Machine-learning estimates, not calculations

- Rh(001) on Nb2C(01−12) (anti-CdI2 structure): ML-predicted r2SCAN+rVV10 (remark: this method has passed no lab check, and failed one on pairs that react) ideal work of separation 4.66 J m-2
- hexagonal BaAg5 (10-10) deposited on cubic HfRu (100): ML-predicted r2SCAN+rVV10 ideal work of separation 2.87 J m-2
- tetragonal W5Si3 (100) deposited on hexagonal Zr (10-10): ML-predicted r2SCAN+rVV10 ideal work of separation 4.15 J m-2
- Re (0001) bonded to WSi2 (101): ML-predicted r2SCAN+rVV10 (remark: this method has passed no lab check, and failed one on pairs that react) ideal work of separation 4.52 J m-2
- hexagonal YCu5 (11-21) deposited on hexagonal Co (10-10): ML-predicted r2SCAN+rVV10 ideal work of separation 3.3 J m-2
- cubic Cu3Au (111) deposited on cubic TiRe (111): ML-predicted r2SCAN+rVV10 ideal work of separation 3.79 J m-2
- hexagonal V2AlC (0001) deposited on monoclinic HfS3 (001): ML-predicted r2SCAN+rVV10 (remark: this method failed a lab check: work of separation) ideal work of separation 3.41 J m-2
- cubic SnF3 (110) deposited on HfO2 (010) (Pbca): ML-predicted r2SCAN+rVV10 ideal work of separation 1.45 J m-2
- orthorhombic CaSO4 (001) deposited on tetragonal NiF2 (100): ML-predicted r2SCAN+rVV10 ideal work of separation 0.61 J m-2
- cubic LaSn3 (111) deposited on trigonal HfSe2 (0001): ML-predicted r2SCAN+rVV10 (remark: this method failed a lab check: work of separation) ideal work of separation 0.56 J m-2
- cubic VTc (111) deposited on cubic Rb2O (111): ML-predicted r2SCAN+rVV10 (remark: this method failed a lab check: work of separation) ideal work of separation 0.58 J m-2
- cubic LuMg (110) deposited on rhombohedral Ni3C (01-12): ML-predicted r2SCAN+rVV10 ideal work of separation 4.08 J m-2
- Cmc21 MoP2(010) on R-3m NaLuS2(0001): ML-predicted r2SCAN+rVV10 (remark: this method failed a lab check: work of separation) ideal work of separation 0.39 J m-2
- hexagonal ZrTe (10-10) deposited on cubic Nb (110): ML-predicted r2SCAN+rVV10 ideal work of separation 2.2 J m-2
- Fm-3m CaF2(111) on I4/mmm Bi2O2Te(101): ML-predicted r2SCAN+rVV10 ideal work of separation 0.31 J m-2
- orthorhombic HfSi2 (001) deposited on cubic Cu (110): ML-predicted r2SCAN+rVV10 ideal work of separation 3.06 J m-2